Surrogate-model predictions

Q: What does estimated HSE06 give for a C–Fe defect pair (C_O–Fe_i) in polar orthorhombic hafnium dioxide (Pca21, #29) (remark: shallow levels aren't counted)?
A: The Ec − ε(1-/2-) is 1.79 eV.

Q: What does surrogate r²SCAN give for W migration by the interstitial mechanism in Al2O3 (R-3c) (corundum, charge 0)?
A: The migration barrier is 2.63 eV.

Task: estimate the estimated HSE06 result for a Hf–In defect pair (Hf_Zr–In_Zr) in monoclinic zirconium oxide (P21/c, #14) (remark: shallow levels aren't counted).
Answer: Ec − ε(1+/0) 4.8 eV

Q: What does surrogate HSE06 give for a C–C defect pair (C_Si–C_i) in alpha-quartz silicon dioxide (P3221, #154) (remark: shallow levels aren't counted)?
A: The ε(0/1-) − Ev is 5.92 eV.

Q: What does surrogate HSE06 give for an Al–Re defect pair (Al_Zr–Re_Hf) in monoclinic HfZrO4 (hafnium zirconate) (Pc, #7) (atomically ordered alloy)?
A: The pair binding energy for (Al_Zr–Re_Hf)²⁺ formed from Al_Zr¹⁻ + Re_Hf³⁺ (> 0 is attractive) is 0.84 eV.

Task: estimate the estimated HSE06 result for interstitial Cl next to interstitial Cr in h-BN (P63/mmc).
Answer: pair binding energy for (Cl_i–Cr_i)³⁺ formed from Cl_i¹⁺ + Cr_i²⁺ (> 0 is attractive) -1.34 eV

Q: What does ML-predicted HSE06 give for a Li–Na defect pair (Li_Zn–Na_In) in monoclinic InGaZnO4 (indium gallium zinc oxide) (P2/m, #10) (atomically ordered alloy) (remark: shallow levels aren't counted)?
A: The Ec − ε(0/1-) is 2.22 eV.

Q: What does ML-predicted HSE06 give for a P–H defect pair (P_F–H_i) in cubic CaF2 (calcium difluoride) (Fm-3m, #225) (remark: shallow levels aren't counted)?
A: The Ec − ε(1-/3-) is 1.17 eV.

Q: What does ML-estimated r²SCAN give for N migration by the interstitial mechanism in SiC (P63mc) (4H, charge +1)?
A: The migration barrier is 2.1 eV.

Task: estimate the surrogate HSE06 result for Lu on Ga's site next to Zr on Ga's site in wurtzite GaN (P63mc).
Answer: pair binding energy for neutral pair from neutral constituents (> 0 is attractive) 0.06 eV

Task: estimate the ML-estimated HSE06 result for Cl on O's site next to Ti on In's site in bixbyite In2O3 (Ia-3).
Answer: pair binding energy for neutral pair from neutral constituents (> 0 is attractive) -0.38 eV

Task: estimate the ML-HSE06 result for a C–Mg defect pair (C_Zn–Mg_Zn) in wurtzite zinc(II) oxide (P63mc, #186).
Answer: pair binding energy for (C_Zn–Mg_Zn)²⁺ formed from C_Zn²⁺ + Mg_Zn⁰ (> 0 is attractive) 0.16 eV

Q: What does ML-predicted HSE06 give for a Fe–Hf defect pair (Fe_C–Hf_C) in diamond (carbon) (remark: shallow levels aren't counted)?
A: The ε(1+/0) − Ev is 1.83 eV.

Task: estimate the surrogate HSE06 result for a Cl–N defect pair (Cl_P–N_P) in zinc-blende indium(III) phosphide (F-43m, #216) (remark: shallow levels aren't counted).
Answer: ε(1+/0) − Ev 1.08 eV

Task: estimate the surrogate HSE06 result for interstitial Si paired with a vanadium interstitial in diamond cubic elemental silicon (Fd-3m, #227).
Answer: pair binding energy for (Si_i–vanadium_i)¹⁻ formed from Si_i¹⁻ + vanadium_i⁰ (> 0 is attractive) 2.45 eV

Q: What does estimated HSE06 give for Ge on Ga's site next to Si on O's site in β-Ga2O3 (C2/m)?
A: The pair binding energy for (Ge_Ga–Si_O)⁵⁺ formed from Ge_Ga¹⁺ + Si_O⁴⁺ (> 0 is attractive) is -1.01 eV.